Estimates for ideal, clean interfaces

tetragonal CuInSe2(110)/orthorhombic Si2CN4(100) junction by surrogate r2SCAN+rVV10 → interface separation energy 0.57 J/m^2
tetragonal FePt(001)/D03 Fe3Al(100) junction by surrogate r2SCAN+rVV10 → interface separation energy 5.25 J/m^2
orthorhombic PtGeSe(010)/tetragonal Ba3In2O6(001) junction by surrogate r2SCAN+rVV10 → interface separation energy 0.45 J/m^2
Fm-3m Co(111) on Pnnm PtGe2(101) by surrogate r2SCAN+rVV10 → interface separation energy 2.94 J/m^2
fcc Cu(110)/D03 Fe3Al(110) junction by surrogate r2SCAN+rVV10 → interface separation energy 3.5 J/m^2
marcasite-type CuSe2(010)/rhombohedral RbLuSe2(10-14) junction by surrogate r2SCAN+rVV10 (remark: this method failed a lab check: work of separation) → interface separation energy 0.43 J/m^2
MoSi2(110) covered by Cu(111) by surrogate r2SCAN+rVV10 (remark: this method has passed no lab check, and failed one on pairs that react) → work of interfacial separation per unit area 3.29 J/m^2
I4/mcm Hf2Ge(211) on R-3m PtCoO2(01-12) by surrogate r2SCAN+rVV10 → interface separation energy 3.48 J/m^2
α-Ta(110)/trigonal CaCd2P2(10-11) junction by surrogate r2SCAN+rVV10 (remark: this method failed a lab check: work of separation) → interface separation energy 2.64 J/m^2
hexagonal NbSi2(0001)/orthorhombic BaSiO3(001) junction by surrogate r2SCAN+rVV10 (remark: this method failed a lab check: work of separation) → interface separation energy 0.84 J/m^2
tetragonal CuBSe2(101)/orthorhombic Cu2CdGeS4(010) junction by surrogate r2SCAN+rVV10 → interface separation energy 0.46 J/m^2
tetragonal CuAu(001)/cubic ZnSe(100) junction by surrogate r2SCAN+rVV10 (remark: this method failed a lab check: work of separation) → interface separation energy 1.53 J/m^2
F-43m HfPdSn(100) on F-43m CdSe(100) by surrogate r2SCAN+rVV10 → interface separation energy 1.93 J/m^2
delafossite PtCoO2(0001)/cubic TlBr(110) junction by surrogate r2SCAN+rVV10 (remark: this method failed a lab check: work of separation) → interface separation energy 1.96 J/m^2
P-3m1 TiTe2(0001) on Cc Cu2SiSe3(010) by surrogate r2SCAN+rVV10 (remark: this method failed a lab check: work of separation) → interface separation energy 0.23 J/m^2
hexagonal Hf(0001)/orthorhombic Nb2B3(111) junction by surrogate r2SCAN+rVV10 → interface separation energy 4.19 J/m^2